{"formula": "NY", "sg": "Fm-3m", "case": "O dopant on a N site", "xc": "ML-HSE", "remark": "further charges may be stable", "(0/−) CTL above the VBM [eV]": 1.6}
{"formula": "ordered Ga0.5Al0.5Sb", "sg": "P-4m2", "case": "Mg dopant on a Ga site", "xc": "ML-r2SCAN+rVV10 with HSE06 band edges", "remark": "further charges may be stable", "(0/−) CTL above the VBM [eV]": 0.0}
{"formula": "AgMg2InS4", "sg": "I-42m", "case": "Ag vacancy", "xc": "ML-r2SCAN with HSE06 band edges", "remark": "further charges may be stable", "(0/−) CTL above the VBM [eV]": 0.6}
{"formula": "NaAs", "sg": "P212121", "case": "Cr on As's site", "xc": "ML-HSE", "remark": "further charges may be stable", "(0/−) CTL above the VBM [eV]": 0.8}
{"formula": "O4SrY2", "sg": "Pnma", "case": "Sr-on-Y antisite", "xc": "ML-r2SCAN with HSE06 band edges", "remark": "further charges may be stable", "(0/−) CTL above the VBM [eV]": 1.0}
{"formula": "NaP", "sg": "P212121", "case": "Se dopant on a P site", "xc": "ML-DD-RSH-CAM", "remark": "further charges may be stable", "(0/−) CTL above the VBM [eV]": 1.2}
{"formula": "Be6O8Si", "sg": "Pmn21", "case": "O self-interstitial", "xc": "ML-HSE", "remark": "further charges may be stable", "(0/−) CTL above the VBM [eV]": 4.5}
{"formula": "Ba3HfF10", "sg": "Cmcm", "case": "N on F's site", "xc": "ML-r2SCAN with HSE06 band edges", "remark": "further charges may be stable", "(0/−) CTL above the VBM [eV]": 4.1}
{"formula": "BaHO2Y", "sg": "P4/mmm", "case": "N dopant on an O site", "xc": "ML-HSE", "remark": "further charges may be stable", "(0/−) CTL above the VBM [eV]": 1.9}
{"formula": "CuGaTeSe", "sg": "Cc", "case": "As on Te's site", "xc": "ML-r2SCAN+rVV10 with HSE06 band edges", "remark": "further charges may be stable", "(0/−) CTL above the VBM [eV]": 0.0}
{"formula": "O8SiTi3", "sg": "P1", "case": "O vacancy", "xc": "ML-r2SCAN with HSE06 band edges", "remark": "further charges may be stable", "(0/−) CTL above the VBM [eV]": 3.8}
{"formula": "Ag2HgS4Sn", "sg": "I-4", "case": "Ag-on-Sn antisite", "xc": "ML-HSE", "remark": "further charges may be stable", "(0/−) CTL above the VBM [eV]": 0.5}